# A fitted model's guesses for real and hypothetical materials (not simulated directly)

Formula; Space group; Theory; Reflection dip wavelength λ_dip [nm]
RhNiScIr; F-43m; ML-r2SCAN meta-GGA; 452
IrRh2Ni8; C2/m; ML-r2SCAN meta-GGA; 518
CaSiIr2Zn; I-4m2; ML-r2SCAN meta-GGA; 575
CaGa2Ni2Ag2Au6; I4/mmm; ML-r2SCAN meta-GGA; 524
Au3Th2; P4/mbm; ML-r2SCAN meta-GGA; 430
ZnBe2Ir2; P4/mbm; ML-r2SCAN meta-GGA; 503
SrMgGa2N2; P4mm; ML-r2SCAN meta-GGA; 449
CaMgZn2Sn2; F-43m; ML-r2SCAN meta-GGA; 486
Bi2Rh2Hf; Pmmn; ML-r2SCAN meta-GGA; 477
Cu5Ta; Cmmm; ML-r2SCAN meta-GGA; 500
Sr4Fe3Si; Imma; ML-r2SCAN meta-GGA; 518
Cu3MgGe3; R-3; ML-r2SCAN meta-GGA; 614
YCuBN; R-3m; ML-r2SCAN meta-GGA; 453
HfGaIn2; P4/mmm; ML-r2SCAN meta-GGA; 605
AlIn2La9; P4/mmm; ML-r2SCAN meta-GGA; 535
Sr4Hf8Ni7Rh; P-4m2; ML-r2SCAN meta-GGA; 473
CaCoIn; Pnma; ML-r2SCAN meta-GGA; 534
Zn2Cu7V3; R-3m; ML-r2SCAN meta-GGA; 534
Th10Hg3Te5W2; C2/m; ML-r²SCAN+rVV10; 510
TlY4Po5; R-3m; ML-r2SCAN meta-GGA; 653
Bi6As2Te3Se; C2/m; ML-r²SCAN+rVV10; 653
Y5Ni4Te2Pt4; Pmmm; ML-r²SCAN+rVV10; 494
NiSnTa2; P4/mmm; ML-r2SCAN meta-GGA; 463
HfLaN2; P2/m; ML-r2SCAN meta-GGA; 525
nickel mononitride (NiN); Fm-3m; ML-r2SCAN meta-GGA; 470
GaLa2Si3; Pmm2; ML-r2SCAN meta-GGA; 447
Ga4Mn2Hf; I4/mmm; ML-r2SCAN meta-GGA; 512
Mn2TiSn; P-6m2; ML-r2SCAN meta-GGA; 439
AgIrGe2; Pmc21; ML-r2SCAN meta-GGA; 524
Ta5InS8; C2/m; ML-r2SCAN meta-GGA; 514
IrY2C; P-43m; ML-r2SCAN meta-GGA; 518
La8MnIn3Ga13; Pmc21; ML-r2SCAN meta-GGA; 563